Q: What does ML-r2SCAN with HSE06 band edges give for V on Si's site in Si in Cmcm (remark: further charges may be stable)?
A: The trap level Et − Ev (0/+) is 0.17 eV.